* Na2Li(NH2)3 in P4_2/m, Na antisite on the Li site (Na_Li): ML-r²SCAN with HSE06 band edges (remark: further charges may be stable) transition level above valence band (0/-1) 4.3 eV
* Li4Ba3P4 in Immm, K-on-Ba substitution (K_Ba): ML-DFT-HSE06 (remark: further charges may be stable) transition level above valence band (0/-1) 0.0 eV
* Cs2Te3 in Cmc2_1, H interstitial (H_i): ML-DFT-HSE06 (remark: further charges may be stable) transition level above valence band (0/-1) 1.0 eV
* NaCuNb2S4 in P3m1, H-on-S substitution (H_S): ML-DFT-HSE06 (remark: further charges may be stable) transition level above valence band (0/-1) 0.5 eV
* FeSi2 in Cmce, P on Si's site: ML-r²SCAN with HSE06 band edges (remark: further charges may be stable) transition level above valence band (0/-1) 1.5 eV
* MgAu2F8 in P21/c, F vacancy: ML-DFT-HSE06 (remark: further charges may be stable) transition level above valence band (0/-1) 4.1 eV
* MgCd2BeTe4 in I-4, Be vacancy (V_Be): ML-DD-RSH-CAM (remark: further charges may be stable) transition level above valence band (0/-1) 0.7 eV
* copper zinc silicon sulfide (Cu2ZnSiS4) in I-42m, Nd-on-Zn substitution (Nd_Zn): ML-r²SCAN with HSE06 band edges (remark: further charges may be stable; 4f levels left out) transition level above valence band (0/-1) 2.3 eV
* Ca3Al2P4 in C2/c, S on P's site: ML-r²SCAN with HSE06 band edges (remark: further charges may be stable) transition level above valence band (0/-1) 1.9 eV
* ordered CdSe0.2S0.8 in R3m, N-on-Se substitution (N_Se): ML-DFT-HSE06 (remark: further charges may be stable) transition level above valence band (0/-1) 0.5 eV
* gallium niobate (GaNbO4) in C2/m, H interstitial (H_i): ML-DD-RSH-CAM (remark: further charges may be stable) transition level above valence band (0/-1) 5.8 eV
* tin(IV) iodate (Sn(IO3)4) in P-1, Li-on-Sn substitution (Li_Sn): ML-r²SCAN+rVV10 with HSE06 band edges (remark: further charges may be stable) transition level above valence band (0/-1) 1.0 eV
* TiSe2 in I41/amd, Ir on Ti's site: ML-DFT-r2SCAN (remark: further charges may be stable) transition level above valence band (0/-1) 0.2 eV
* Cu2GaCrSe2S2 in C2, Cu vacancy: ML-r²SCAN with HSE06 band edges (remark: further charges may be stable) transition level above valence band (0/-1) 0.1 eV
* Sr2Lu2O5 in Cmcm, N-on-O substitution (N_O): ML-DFT-HSE06 (remark: further charges may be stable) transition level above valence band (0/-1) 2.0 eV
* GaAl2N3 in Cc, Mg on Ga's site: ML-DFT-HSE06 (remark: further charges may be stable) transition level above valence band (0/-1) 0.7 eV
* Ce3AlS6 in Cmc2_1, Cr-on-Al substitution (Cr_Al): ML-r²SCAN with HSE06 band edges (remark: further charges may be stable) transition level above valence band (0/-1) 1.7 eV
* BeGe2O5 in Pnnm, interstitial H: ML-DFT-HSE06 (remark: further charges may be stable) transition level above valence band (0/-1) 4.4 eV
* BaGeTeO6 in P312, Cr-on-Te substitution (Cr_Te): ML-r²SCAN with HSE06 band edges (remark: further charges may be stable) transition level above valence band (0/-1) 2.4 eV
* Cu2ZnSiTe4 in I-42m, As-on-Te substitution (As_Te): ML-DFT-HSE06 (remark: further charges may be stable) transition level above valence band (0/-1) 0.1 eV
* SbCuAgS3 in P2_12_12_1, Ag antisite on the Cu site (Ag_Cu): ML-DFT-HSE06 (remark: further charges may be stable) transition level above valence band (0/-1) 1.3 eV
* ordered Ga0.75In0.25N in Cm, N antisite on the In site (N_In): ML-DD-RSH-CAM (remark: further charges may be stable) transition level above valence band (0/-1) 2.3 eV
* GaAl2Sb3 in Cc, Mg-on-Ga substitution (Mg_Ga): ML-DD-RSH-CAM (remark: further charges may be stable) transition level above valence band (0/-1) 0.0 eV
* lutetium niobate (LuNbO4) in C2/c, H interstitial (H_i): ML-DFT-HSE06 (remark: further charges may be stable) transition level above valence band (0/-1) 4.3 eV